Estimated by a model fitted to DFT

When a nearest-neighbor Nb_Hf–Nb_Hf pair in monoclinic HfO2 is calculated with ML-predicted DFT-HSE06, the binding energy (positive if they attract) (Nb_Hf(-1) + Nb_Hf(-1) → Nb_Hf–Nb_Hf(-2)) is -0.09 eV.
When a nearest-neighbor Mg_Si–Co_i pair in Si is calculated with ML-DFT-HSE06, the binding energy (positive if they attract) (Fermi level at the valence band's top) is 0.86 eV.
We ran surrogate DFT-HSE06 on Be on C's site next to Sc on Si's site in 4H-SiC (P63mc) and found that its binding energy (positive if they attract) (Be_C(0) + Sc_Si(0) → Be_C–Sc_Si(0)) is 1.71 eV.
When a nearest-neighbor N_O–W_Zr pair in HfZrO4 (Pc, No. 7) (alloy in an ordered configuration) is calculated with ML-DFT-HSE06 (remark: shallow levels aren't counted), the transition level above valence band (+1/0) is 3.71 eV.